Estimates from a network trained on simulations for materials that may not exist:

Task: estimate the ML-DFT-r2SCAN result for tetragonal GaPt9Sn2 (No. 123).
Answer: shear modulus μ 73 GPa

Q: What does an ML model of a learned potential give for amorphous Ge25Si10Te4Se61?
A: The mass per unit volume is 3.92 g cm⁻³.